Approximate values from a learned model for materials that may not exist.

When Sr in the Ag matrix (T = 600 K) is calculated with ML-r²SCAN, the free energy of segregation to grain boundaries is -0.9 eV.
When Sn in Ti at 500 K is calculated with ML-r²SCAN, the free energy of segregation to grain boundaries is -0.2 eV.
When Tl in the Co matrix (T = 600 K) is calculated with ML-r²SCAN, the free energy of segregation to grain boundaries is -0.9 eV.
We ran ML-r²SCAN on Zr in the Mo matrix (T = 700 K) and found that its free energy of segregation to grain boundaries is -0.6 eV.
When Al in the Pt matrix (T = 450 K) is calculated with ML-r²SCAN, the free energy of segregation to grain boundaries is 0.0 eV.
We ran ML-r²SCAN on Sc in the Ni matrix (T = 750 K) and found that its free energy of segregation to grain boundaries is -0.9 eV.
We ran ML-r²SCAN on H in Rh at 500 K and found that its free energy of segregation to grain boundaries is -0.4 eV.
When Co in the Ti matrix (T = 550 K) is calculated with ML-r²SCAN, the free energy of segregation to grain boundaries is -0.7 eV.
We ran ML-r²SCAN on Sr in the Cu matrix (T = 400 K) and found that its free energy of segregation to grain boundaries is -2.0 eV.
When In in the Al matrix (T = 750 K) is calculated with ML-r²SCAN, the free energy of segregation to grain boundaries is -0.5 eV.
When Mn in the Ta matrix (T = 500 K) is calculated with ML-r²SCAN, the free energy of segregation to grain boundaries is -0.7 eV.
When Sc in the Ru matrix (T = 650 K) is calculated with ML-r²SCAN, the free energy of segregation to grain boundaries is -0.6 eV.
We ran ML-r²SCAN on F in the Mo matrix (T = 800 K) and found that its free energy of segregation to grain boundaries is -2.6 eV.
We ran ML-r²SCAN on Mg in the Co matrix (T = 900 K) and found that its free energy of segregation to grain boundaries is -0.5 eV.
We ran ML-r²SCAN on Cr in the Au matrix (T = 900 K) and found that its free energy of segregation to grain boundaries is -0.1 eV.
When O in Cu at 500 K is calculated with ML-r²SCAN, the free energy of segregation to grain boundaries is -0.9 eV.
When Li in the Rh matrix (T = 550 K) is calculated with ML-r²SCAN, the free energy of segregation to grain boundaries is -0.3 eV.
When I in the Ru matrix (T = 550 K) is calculated with ML-r²SCAN, the free energy of segregation to grain boundaries is -1.4 eV.
When N in the Pd matrix (T = 400 K) is calculated with ML-r²SCAN, the free energy of segregation to grain boundaries is -0.4 eV.
We ran ML-r²SCAN on Na in Al at 700 K and found that its free energy of segregation to grain boundaries is -0.8 eV.
We ran ML-r²SCAN on Hf in the Cu matrix (T = 700 K) and found that its free energy of segregation to grain boundaries is -0.8 eV.
When Zn in the Al matrix (T = 450 K) is calculated with ML-r²SCAN, the free energy of segregation to grain boundaries is -0.2 eV.
We ran ML-r²SCAN on Bi in the Cu matrix (T = 450 K) and found that its free energy of segregation to grain boundaries is -1.0 eV.
When In in the Rh matrix (T = 400 K) is calculated with ML-r²SCAN, the free energy of segregation to grain boundaries is -0.6 eV.